amorphous Mo64B19Al9Si8 oxynitride with 11% N by ML-r2SCAN with HSE06's shift (remark: a learned potential made the glass; this method failed a lab check) -> predicted Tauc gap energy E$_T$ 3.73 eV
a-WNbTaSi (atomic ratio W:Nb:Ta:Si = 61:20:13:6) by ML-r²SCAN (remark: a learned potential made the glass) -> E$_{form}$ 0.25 eV atom⁻¹
YZrCoIr [F$\bar{4}$3m, No. 216] by ML-r²SCAN -> plasma frequency ω$_p$ 3.99 eV
CsKMnSe2 [Imm2], at 300 K by ML-r2SCAN+rVV10 -> κ$_L$ (isotopically pure) 0.94 W/(m·K)
Cs$_3$KHf$_2$O$_6$ [P2$_1$/m, No. 11], molybdenum substitutional on oxygen (MoO), at the chemical potential limit most favorable to the defect by ML-r2SCAN+rVV10 with HSE06 band edges (remark: further charges may be stable) -> energy of defect formation with the Fermi level at the gap centre 4.05 eV
GaAsSb (31.25% Sb)/AlGaAs (31.25% Al) grown on Ge(001) by ML-HSE06 + SOC (remark: this method failed a lab check) -> valence band discontinuity ΔE$_v$ (positive if higher in GaAs$_{0.6875}$Sb$_{0.3125}$) 0.63 eV
HfTi$_8$VN$_8$ [Imm2, No. 44] by ML-GGA-PBEsol -> B$_0$ 262 GPa
La$_2$AlSr$_3$ [Cmmm, No. 65] by ML-r²SCAN -> plasma frequency ω$_p$ 2.01 eV